These calculated values have been blurred a little, so none is exact

{"compound": "monoclinic HfO2", "space_group": "P21/c", "system": "Sn on Hf's site next to interstitial O", "method": "approximate HSE06", "pair binding energy (Sn_Hf[0] + Oᵢ[-2] → (Sn_Hf–Oᵢ)[-2], > 0 is attractive) [eV]": -0.21}
{"compound": "AlN", "system": "vacant Al site complexed with Al-site Mg (Va_Al–Mg_Al)", "method": "approximate HSE06", "remark": "Mg_Al–v_Al can rearrange into a lower defect", "acceptor ionization energy (0/-1) [eV]": 1.95}
{"compound": "LaAlO₃", "space_group": "R3̄c", "system": "diffusion of interstitial Cu, rhombohedral, doubly positive, unpaired electrons: 1", "method": "approximate HSE06", "3D migration barrier [eV]": 1.54}
{"compound": "monoclinic ZrO2", "space_group": "P21/c", "system": "Ge on Zr's site next to a vacancy of Zr", "method": "approximate HSE06", "remark": "Ge_Zr–v_Zr(-4) may not be converged; v_Zr can rearrange into a lower defect", "pair binding energy (EF at midgap, > 0 is attractive) [eV]": 0.73}
{"compound": "2H-MoS2", "space_group": "P63/mmc", "system": "Re on Mo's site next to a vacancy of S", "method": "approximate HSE06", "remark": "the donor level of Re_Mo is probably too deep", "pair binding energy (Re_Mo[+1] + Va_S[0] → (Re_Mo–Va_S)[+1], > 0 is attractive) [eV]": -0.24}
{"compound": "4H-SiC", "system": "C-site S complexed with Si-site Be (S_C–Be_Si)", "method": "approximate HSE06", "pair binding energy (EF at the VBM, > 0 is attractive) [eV]": 1.84}
{"compound": "bixbyite Y₂O₃", "system": "native O interstitial complexed with Y-site Si (Oᵢ–Si_Y)", "method": "approximate HSE06", "pair binding energy (Si_Y[-1] + Oᵢ[-2] → (Si_Y–Oᵢ)[-3], > 0 is attractive) [eV]": -0.05}
{"compound": "GaN", "system": "vacant N site complexed with N-site P (Va_N–P_N)", "method": "approximate HSE06", "(+3/+1) defect level below the bottom of the conduction band [eV]": 2.62}
{"compound": "bixbyite In₂O₃", "space_group": "Ia3̄", "system": "O-site N complexed with In-site Hf (N_O–Hf_In)", "method": "approximate HSE06", "pair binding energy (Hf_In[+1] + N_O[-1] → (Hf_In–N_O)[0], > 0 is attractive) [eV]": 0.29}
{"compound": "zinc-blende SiGe", "space_group": "F-43m", "system": "Ga on Si's site next to interstitial O, an ordered alloy", "method": "approximate HSE06", "pair binding energy (neutral defects, > 0 is attractive) [eV]": -0.01}
{"compound": "Al₂O₃", "space_group": "R3̄c", "system": "diffusion of Al-site Sc via Al vacancies, corundum, triply negative", "method": "approximate r2SCAN", "3D migration barrier [eV]": 2.57}
{"compound": "c-BN", "system": "B-site Mg (Mg_B)", "method": "approximate HSE06", "(+1/0) defect level above the top of the valence band [eV]": 0.02}
{"compound": "TiO₂", "space_group": "P4₂/mnm", "system": "diffusion of interstitial Sn, rutile, net charge +4", "method": "approximate r2SCAN", "migration energy barrier along the [1 0 0] direction [eV]": 1.72}
{"compound": "Si", "system": "Cr at an interstitial site complexed with a substitutional In atom (Crᵢ–In_Si)", "method": "approximate HSE06", "pair binding energy (In_Si[-1] + Crᵢ[+1] → (In_Si–Crᵢ)[0], > 0 is attractive) [eV]": 0.83}
{"compound": "ordered Hf₀.₅Zr₀.₅O₂", "space_group": "Pc", "system": "Zr-site Y complexed with Hf-site La (Y_Zr–La_Hf), alloy with ordered site occupancy", "method": "approximate HSE06", "pair binding energy (La_Hf[-1] + Y_Zr[-1] → (La_Hf–Y_Zr)[-2], > 0 is attractive) [eV]": 0.34}
{"compound": "zircon (ZrSiO₄)", "system": "zirconium–oxygen divacancy (Va_Zr–Va_O)", "method": "approximate HSE06", "remark": "v_O–v_Zr(-4) may not be converged", "(-2/-4) defect level above the top of the valence band [eV]": 4.68}
{"compound": "zinc-blende CdTe", "space_group": "F-43m", "system": "vacancy of Cd next to a vacancy of Cd", "method": "approximate HSE06", "remark": "v_Cd–v_Cd(0) can rearrange into a lower defect; the host may rearrange around v_Cd–v_Cd(0); v_Cd–v_Cd can rearrange into a lower defect", "(0/-2) defect level below the bottom of the conduction band [eV]": 0.6}
{"compound": "C", "space_group": "Fd-3m", "system": "N on C's site next to S on C's site", "method": "approximate HSE06", "pair binding energy (neutral defects, > 0 is attractive) [eV]": 2.91}
{"compound": "GaP", "system": "vacant Ga site complexed with Ga-site Zn (Va_Ga–Zn_Ga)", "method": "approximate HSE06", "remark": "Zn_Ga–v_Ga can rearrange into a lower defect; v_Ga can rearrange into a lower defect", "pair binding energy (Zn_Ga[-1] + Va_Ga[-2] → (Zn_Ga–Va_Ga)[-3], > 0 is attractive) [eV]": -0.52}
{"compound": "BeO", "space_group": "P6₃mc", "system": "diffusion of interstitial In, wurtzite, singly positive", "method": "approximate r2SCAN", "3D migration barrier [eV]": 2.54}
{"compound": "GeO₂", "space_group": "P4₂/mnm", "system": "diffusion of interstitial P, rutile, triply positive", "method": "approximate r2SCAN", "3D migration barrier [eV]": 2.77}
{"compound": "La₂O₃", "space_group": "P3̄m1", "system": "diffusion of interstitial Br, hexagonal, singly negative", "method": "approximate r2SCAN", "migration energy for two-dimensional diffusion in the (0 0 1) plane [eV]": 0.99}
{"compound": "Ga₂O₃", "space_group": "C2/m", "system": "diffusion of O-site S via O vacancies, β-phase, doubly positive", "method": "approximate r2SCAN", "migration energy barrier along the [0 1 0] direction [eV]": 1.91}
{"compound": "alpha-quartz SiO2", "space_group": "P3221", "system": "C on Si's site next to a vacancy of Si", "method": "approximate HSE06", "remark": "C_Si–v_Si(-3) may not be converged; C_Si–v_Si(-4) may not be converged; C_Si–v_Si can rearrange into a lower defect", "(-3/-4) defect level above the top of the valence band [eV]": 5.53}
{"compound": "beta-Si₃N₄", "system": "Si-site Mg complexed with Si-site Al (Mg_Si–Al_Si)", "method": "approximate HSE06", "pair binding energy (neutral defects, > 0 is attractive) [eV]": 0.5}